The following values are all machine-learning estimates of the named functional's results, rather than calculations or measurements. Some random noise has been added.

The surrogate HSE06 functional places the binding energy (positive if they attract) (between neutral defects) for P on Ge's site next to Ru on Ge's site in diamond-cubic Ge (Fd-3m) at 1.3 eV.
Based on surrogate HSE06, the interstitial trapping energy for an extra chlorine atom between lattice sites attached to a vacant site bordered by four Mg in substitutional positions in Si (silicon) (remark: all defects neutral) is estimated at 5.5 eV.
Method: surrogate HSE06; property: binding energy (positive if they attract) (between neutral defects); structure: Be on Ge's site next to Hf on Ge's site in diamond-cubic Ge (Fd-3m); value: 0.89 eV.
Our surrogate HSE06 estimate of the total association energy (energy released when the vacancy and all dopants come together, all species neutral) for the Be2CV cluster in Si is 2.9 eV.
For a system consisting of a vacancy with one Mg on neighbouring lattice sites in diamond-cubic germanium (Fd-3m) with a single vanadium interstitial attached (remark: all defects neutral), the surrogate HSE06 incremental interstitial binding energy is 2.3 eV.
Evaluating the interstitial trapping energy for the W_i defect added to a cluster of two B substituted next to a vacancy in Si (remark: all defects neutral) with surrogate HSE06 gives 4.25 eV.
Note that the surrogate HSE06 pair binding energy for neutral pair from neutral constituents (> 0 is attractive) for an Al substitutional next to a Br substitutional in diamond cubic Si is 2.4 eV.
The surrogate HSE06 result for the pair binding energy (neutral defects, positive means attraction) of Mo on Si's site next to interstitial Na in diamond cubic Si (Fd-3m) is 1.3 eV.
Surrogate HSE06 predicts the binding energy of the complex (energy released on pairing) for neutral pair from neutral constituents for a substitutional vanadium impurity at the Si site complexed with a Pd interstitial defect in zinc-blende Si0.5Ge0.5 (#216, alloy with ordered site occupancy) to be 1.2 eV.
The surrogate HSE06 binding energy for neutral pair from neutral constituents (positive if bound) for the complex formed by iron on a lattice site and a ruthenium interstitial defect (Fe<sub>Ge</sub>–Ru<sub>i</sub>) in diamond-cubic germanium (Fd-3m) is 1.51 eV.
The entry for the Cl-Ru pair (Cl_i–Ru_Ge) in α-Ge records the surrogate HSE06 binding energy for neutral defects (energy cost of separating the pair) as 0.78 eV.
Property: E_bind for neutral defects (positive = bound); system: the tin-gold pair (Sn_Ge–Auᵢ) in diamond-cubic germanium; surrogate HSE06 value: -0.1 eV.
For Mn on Ge's site next to interstitial vanadium in diamond-cubic Ge (Fd-3m), surrogate HSE06 gives the E_bind for neutral pair from neutral constituents (isolated defects minus complex) as 3.0 eV.
If surrogate HSE06 is used for the AsV cluster in diamond cubic Si (Fd-3m) with an extra platinum atom between lattice sites attached, the resulting attachment energy (one extra neutral interstitial joining a neutral cluster, positive if bound) is 4.49 eV.
For the E_bind (neutral pair from neutral constituents, isolated defects minus complex) for the Au-Re pair (Au_i–Re_Ge) in zincblende Si0.5Ge0.5 (F-43m, ordered mixed crystal), the surrogate HSE06 value is 1.25 eV.
The complex binding energy (energy cost of separating the pair) for neutral pair from neutral constituents obtained with surrogate HSE06 for a molybdenum–ruthenium defect pair (Mo_i–Ru_i) in Ge is 1.66 eV.
In this work, the interstitial trapping energy for one nickel atom in an interstitial position attached to a single SnV defect in diamond cubic Si (Fd-3m) (remark: all defects neutral) at the surrogate HSE06 level is 2.7 eV.
